| Formula | Symmetry | Case | Method | Remark | Result |
|---|---|---|---|---|---|
| Bi3Cu on amorphous SiO2 | - | - | ML-r2SCAN | a learned potential made the glass; this method failed a lab check | effective work function 4.1 eV |
| Al0.5625Ga0.4375As/Si0.75Ge0.25 on Si0.03Ge0.97(001) | - | - | ML-HSE06 + spin-orbit coupling | this method failed a lab check | hole barrier from the first layer into the second -0.4 eV |
| Sb(0001)/Y2Si2O7(110) interface | - | - | ML-r²SCAN+rVV10 with HSE06 band edges | - | electron barrier 3.3 eV |
| triclinic SrLi6Zn2Pb3O12 | No. 2 | - | ML-r²SCAN+U | - | predicted band gap 1.4 eV |
| rhombohedral V3Cr3Al2 (10-14) surface | No. 155 | - | ML-r2SCAN | - | work function 3.9 eV |
| orthorhombic LiCaZr3Al2N7 | No. 22 | T = 300 K | ML-r2SCAN | - | isotopically pure lattice thermal conductivity 8 W/(m K) |
| Bi2Se3(0001) [R-3m] with a Pt2B(0001) [P63/mmc] overlayer | - | - | ML-r²SCAN+rVV10 with HSE06 band edges | this method failed a lab check | electron barrier -0.7 eV |
| hexagonal Ru | No. 194 | aluminum dissolved at low concentration | ML-r2SCAN | - | heat of solution from its element -0.6 eV |
| tetragonal CdSeO2F2 (110) surface | No. 109 | - | ML-r2SCAN | - | surface energy 0.3 J/m² |
| orthorhombic RhInSn2 (113) surface | No. 63 | - | ML-r2SCAN | - | surface energy 0.6 J/m² |
| Pd(001) on K-ended KMgF3(001) (cubic perovskite structure) | - | - | ML-r²SCAN+rVV10 with HSE06 band edges | - | electron barrier 5.7 eV |
| monoclinic TbNbO4 | No. 12 | T = 300 K | ML-r2SCAN | - | isotopically pure lattice thermal conductivity 6 W/(m K) |